Estimated by a model fitted to DFT

| Crystal | System | Functional | Migration barrier [eV] |
|---|---|---|---|
| hexagonal BN | Co(i) migration, charge state +1 | ML-predicted DFT (r2SCAN) | 0.15 |
| rutile TiO2 | Ge(i) migration, charge state +2 | ML-predicted DFT (r2SCAN) | 0.88 |